| Formula | Functional | Remark | Threshold voltage shift ΔVth [V] |
|---|---|---|---|
| amorphous SiO2/HfO2 stack with an oxide layer whose cations are 75% gallium and 25% lanthanum | ML-DFT (r2SCAN) | a learned potential made the glass; this method failed a lab check; the HfO2 is largely crystalline | -0.154 |
| amorphous SiO2/HfO2 stack with an oxide layer whose cations are 75% scandium and 25% mercury | ML-DFT (r2SCAN) | a learned potential made the glass; this method failed a lab check; the HfO2 is largely crystalline | -0.488 |
| amorphous SiO2/HfO2 stack with an oxide layer whose cations are 50% cerium and 50% gallium | ML-DFT (r2SCAN) | a learned potential made the glass; this method failed a lab check; the HfO2 is largely crystalline | -0.279 |
| amorphous SiO2/HfO2 with an oxide layer of 75% Al and 25% In | ML-DFT (r2SCAN) | a learned potential made the glass; this method failed a lab check; the HfO2 is largely crystalline | 0.093 |
| amorphous SiO2/HfO2 with an oxide layer of 75% Al and 25% Bi | ML-DFT (r2SCAN) | a learned potential made the glass; this method failed a lab check; the HfO2 is largely crystalline | -0.133 |
| amorphous SiO2/HfO2 with an oxide layer of 75% Po and 25% Mg | ML-DFT (r2SCAN) | a learned potential made the glass; this method failed a lab check; the HfO2 is largely crystalline | -0.782 |
| amorphous SiO2/HfO2 with an oxide layer of 50% Ho and 50% Y | ML-DFT (r2SCAN) | a learned potential made the glass; this method failed a lab check; the HfO2 is largely crystalline | -0.366 |
| amorphous SiO2/HfO2 stack with an oxide layer whose cations are 75% neodymium and 25% gallium | ML-DFT (r2SCAN) | a learned potential made the glass; this method failed a lab check; the HfO2 is largely crystalline | -0.461 |
| amorphous SiO2/HfO2 stack with an oxide layer whose cations are 75% silver and 25% niobium | ML-DFT (r2SCAN) | a learned potential made the glass; this method failed a lab check; the HfO2 is largely crystalline | -0.860 |
| amorphous SiO2/HfO2 stack with an oxide layer whose cations are 50% lutetium and 50% ytterbium | ML-DFT (r2SCAN) | a learned potential made the glass; this method failed a lab check; the HfO2 is largely crystalline | -0.262 |
| amorphous SiO2/HfO2 with an oxide layer of U, at 10.9×10¹⁴ cations/cm² | ML-DFT (r2SCAN) | a learned potential made the glass; this method failed a lab check; the HfO2 is largely crystalline | -0.257 |
| amorphous SiO2/HfO2 stack with an oxide layer whose cations are 50% silver and 50% gadolinium | ML-DFT (r2SCAN) | a learned potential made the glass; this method failed a lab check; the HfO2 is largely crystalline | -0.844 |